{"formula": "bilayer SnPSe3", "xc": "ML-r2SCAN+rVV10", "remark": "this method failed a lab check", "work of separation [J/m²]": 0.260}
{"formula": "Al2Ag2TeSe3", "sg": "C2", "case": "point defect La_Ag, Δμ at the growth limit of lowest defect ΔHf", "xc": "ML-r2SCAN+rVV10 with HSE06 band edges", "remark": "further charges may be stable", "defect formation energy E^f for a mid-gap Fermi level [eV]": 2.47}
{"formula": "largely disordered BeHf/ZrO2 stack", "xc": "ML-DFT-r2SCAN", "remark": "a learned potential made the glass", "unrelaxed interfacial separation energy per unit area [J/m²]": 4.60}
{"formula": "Ni-Ca metallic glass (22 at.% Ca, balance Ni)", "xc": "ML-DFT-r2SCAN", "remark": "a learned potential made the glass", "volumetric mass density [g cm⁻³]": 6.19}
{"formula": "Co4GeSi", "sg": "Pmn21", "xc": "ML-DFT-r2SCAN", "predicted bandgap energy [eV]": 0.00}
{"formula": "Si0.25Ge0.75/Si0.15625Ge0.84375 on Si0.59375Ge0.40625(001)", "xc": "ML-HSE06 + spin-orbit coupling", "remark": "this method failed a lab check", "valence band step from Si0.15625Ge0.84375 to Si0.25Ge0.75 [eV]": -0.10}
{"formula": "V3Pt on AlSb(110)", "xc": "ML-r2SCAN with HSE06 band edges", "remark": "this method failed a lab check", "Schottky barrier height for electrons [eV]": 0.91}
{"formula": "Sc3SrBa8Ge8", "sg": "Cm", "case": "(100) surface plane", "xc": "ML-DFT-r2SCAN", "WF [eV]": 2.18}
{"formula": "TcAl", "sg": "P213", "xc": "ML-DFT-r2SCAN", "B0 [GPa]": 207}
{"formula": "a-Te-Se-Ga-Ge (19 at.% Se, 14 at.% Ga and 6 at.% Ge, balance Te)", "xc": "ML-DFT-HSE06", "remark": "a learned potential made the glass", "predicted band gap (tail states excluded) [eV]": 1.36}
{"formula": "Bi2Mg3O6", "sg": "I4/mmm", "xc": "ML-DFT-r2SCAN", "static dielectric constant ε0": 33.8}
{"formula": "Sn", "sg": "R-3m", "case": "dilute Ga solute", "xc": "ML-r2SCAN+rVV10", "dissolution energy from the elemental solute [eV]": 0.39}